Rough figures, taken from calculations and perturbed at random.

For the crystalline Ni3W/a-ZrO2 interface, interfacial oxygen 2 nm⁻² (remark: a learned potential made the glass), approximate DFT (r2SCAN) gives the W_sep (unrelaxed) as 2.63 J/m2.
With the approximate DFT (r2SCAN) functional, the E(solute at interface) − E(solute in bulk In0.5Ga0.5As) for Fe in place of Al, Ga or In at the interface of In0.5Al0.5As on In0.5Ga0.5As(001) (1.44×10¹⁴ per cm²) works out to 0.09 eV.
For an InxAl1−xN (x = 0.1875)/GaN heterostructure, pseudomorphic on GaN(10−10) (remark: this method failed a lab check: barrier for holes), the approximate HSE06 with spin–orbit coupling valence band step from the second layer to the first layer is 0.0 eV.
The predicted valence band step from the second layer to the first layer for a GaAs1−xSbx (x = 0.5625)/InP heterostructure, pseudomorphic on InP(001), using approximate HSE06 with spin–orbit coupling, is 0.8 eV.
The approximate hybrid DFT (HSE06) number for the metastable (0/-1) CTL above the VBM of an Al–Si defect pair (Al(Y)–Si(Y)) in C-type yttria is 4.6 eV.
Note that the approximate hybrid DFT (HSE06) Eb (neutral defects, energy cost of separating the pair) for a Ga–Mo defect pair (Ga(In)–Mo(In)) in bixbyite indium(III) oxide is 0.0 eV.
System: a Mg–Zr defect pair (Mg(Sc)–Zr(Sc)) in cubic scandia (Ia-3, No. 206); functional: approximate hybrid DFT (HSE06); (0/-2) CTL above the VBM: 5.55 eV.
Approximate DFT (r2SCAN) predicts the highest transition-state energy among solute hops for diffusion of Hf-site Zr via Hf vacancies in monoclinic hafnia (charge state -4) to be about 2.32 eV.
The approximate r2SCAN+rVV10 number for the work of separation W_sep of Pa-3 CuS2(100) on Fm-3m NdSb(100) is about 1.33 J/m2.
The approximate DFT (r2SCAN) solute energy within In0.5Ga0.5As referenced to that within InP for Se substituting for As or P at the In0.5Ga0.5As/InP(001) interface (1.43×10¹⁴ per cm²) is 0.06 eV.
